Predictions of a model fitted to DFT for real and hypothetical materials (not simulated directly)

Formula	Space group	System	Functional	Defect formation energy (no ionic relaxation) [eV]
InO(OH)	P2/m	neutral In vacancy, In-rich	ML-r2SCAN meta-GGA	11.0
Cr₃V₂O₈	P2₁/c	neutral vanadium monovacancy (v_V), V-rich	ML-r2SCAN+U	8.5
T2-phase Ta₅GeB₂	-	neutral B monovacancy (V_B), B-rich	ML-r2SCAN meta-GGA	3.69
Mn₂Zr₄O	Fd3̄m	neutral Mn monovacancy (V_Mn), Mn-rich	ML-r2SCAN meta-GGA	1.78
SiPS	Pnma	neutral Si monovacancy (V_Si), Si-rich	ML-r2SCAN meta-GGA	4.67
AlInP₂	P4̄m2	neutral Al monovacancy (V_Al), Al-rich	ML-r2SCAN meta-GGA	5.5
Pt	Fm-3m	neutral Pt vacancy, Pt-rich	ML-r2SCAN meta-GGA	1.13
HfCu₄O₄	P2₁/c	neutral Hf monovacancy (V_Hf), Hf-rich	ML-r2SCAN meta-GGA	12.9